Values estimated by a neural network for real and hypothetical materials:

Task: estimate the ML-r2SCAN+rVV10 result for the scandium oxysulfide (0001)/hexagonal silicon nitride (10-10) interface, lattice match 2 (remark: this method failed a lab check).
Answer: work of separation 1.97 J/m²

Task: estimate the ML-r2SCAN+rVV10 result for the dicalcium silicate (100)/Sr₂In₂O₅(100) interface (remark: this method failed a lab check).
Answer: work of separation 1.89 J/m²

Q: What does ML-r2SCAN+rVV10 give for the Li₂AgSb(110)/copper aluminum ditelluride (110) interface (remark: this method failed a lab check)?
A: The work of separation is 0.85 J/m².

Q: What does ML-r2SCAN+rVV10 give for Immm Rb2PtS2(011) on Pm-3m SrTiO3(110) (remark: this method failed a lab check)?
A: The work of separation is 0.43 J/m².